Properties predicted by machine learning for known or invented materials (not calculations).

When InLa2LuO6 (space group R3) is calculated with ML-r²SCAN (remark: without LO-TO splitting), the maximum zone-center phonon frequency (no LO-TO splitting) is 610 cm-1.
When amorphous silicon titanium magnesium oxide (Si0.83Ti0.13Mg0.04O1.96) is calculated with an ML model of a learned potential, the volumetric mass density is 2.27 g/cm³.
When Ca2FSb (space group P4/nmm) is calculated with ML-r²SCAN, the formation energy is -2.34 eV/atom.
We ran ML-r2SCAN, quasi-harmonic to first order on YMnBO5 (space group P-1) and found that its direction-averaged linear expansion coefficient αL(300 K) computed with the r2SCAN functional is 5.9 ppm/K.
We ran ML-r2SCAN+rVV10 on 1L-phosphorene on an Ir(111) electrode and found that its Wad (unrelaxed) is 3.42 J/m2.
We ran ML-HSE06 on amorphous S-As-Ge-Si-Se (18 at.% As, 17 at.% Ge, 14 at.% Si and 11 at.% Se, balance S) (remark: a learned potential made the glass) and found that its predicted electronic gap not counting tail states is 2.47 eV.
When O6Pb2TiZr (space group P21) (for T = 300 K) is calculated with ML-r2SCAN+U, the phonon thermal conductivity of the isotopically pure crystal is 1.40 W m-1 K-1.
We ran ML-r2SCAN with hybrid band edges on a-Ga0.6Nb0.4O1.9 on top of 1L-MoSe2 (remark: a learned potential made the glass; this method failed a lab check) and found that its electron tunneling barrier is 0.52 eV.
We ran ML-r²SCAN on the (101) facet of Fe5Pd2Zr (space group I4/mmm) and found that its work function Φ is 4.06 eV.
We ran ML-r²SCAN on a film of Tc3Ti on a-SiO2 (remark: a learned potential made the glass) and found that its W_sep (unrelaxed) is 1.95 J/m2.
We ran ML-RPBE on the (01-12) facet of O3TiV (space group R3c) and found that its E_ads(H) from RPBE is -0.04 eV.
When amorphous Si-Sr-Ga-Mo (17 at.% Sr, 10 at.% Ga and 4 at.% Mo, balance Si) is calculated with ML-r²SCAN (remark: a learned potential made the glass), the E_form is -0.02 eV/atom.
We ran ML-r²SCAN on Al7In2Mn8Pt3 (space group Pm) and found that its shear elastic modulus is 52 GPa.
We ran ML-r2SCAN+rVV10 on Au(111) bonded to PtSi(011) (remark: this method failed a lab check) and found that its work of interfacial separation per unit area is 2.27 J/m2.
We ran ML-r2SCAN+rVV10 on KSc(C2O4)2·2H2O (space group P6222) and found that its electron band mass is 5.5 m₀.
When Pd2Ge on CdS(0001) is calculated with ML-r²SCAN, the areal energy density of the interface is 1.00 J/m2.
When amorphous Al41Y32B14Si13 oxide is calculated with ML-r2SCAN+rVV10 (remark: a learned potential made the glass), the Young modulus is 106 GPa.
We ran ML-HSE06 on As vacancy in Mg3As2H12Ir2F (space group P212121) (remark: further charges may be stable) and found that its (0/1-) CTL above the VBM is 2.04 eV.
When BeMgP4Si2 (space group I-4) is calculated with ML-r2SCAN+rVV10, the formation energy is -0.42 eV/atom.
We ran ML-r²SCAN on the (0001) surface of InSbTe3 (space group R3m) and found that its surface energy γ is 0.06 J/m2.
We ran ML-r²SCAN on As3Cs8Ge12Li4Sb (space group R3) and found that its incompressibility is 17.3 GPa.
We ran ML-r2SCAN with hybrid band edges on amorphous Y0.9Dy0.1O1.5 on InGaSb2 (remark: a learned potential made the glass; this method failed a lab check; 4f levels left out) and found that its electron tunneling barrier is 2.66 eV.
We ran ML-PBEsol+U, on the structure from r2SCAN+U on CuMg31O32 (space group P4/mmm) and found that its high-frequency dielectric constant is 3.33.
We ran ML-r²SCAN on the (112) facet of Ir4Re (space group I4/m) and found that its work function Φ is 5.36 eV.